crystal; symmetry; theory; predicted VBM–CBM gap [eV]
Rb3SnPS2; P2_1/c, monoclinic; ML-HSE06; 2.5
Ga3AlN4; Pnn2, orthorhombic; ML-DD-RSH-CAM with spin-orbit coupling; 4.4
K2ThF6; Cmmm, orthorhombic; ML-HSE06; 8.9
RbMgGaO3; P2_1, monoclinic; ML-HSE06; 4.9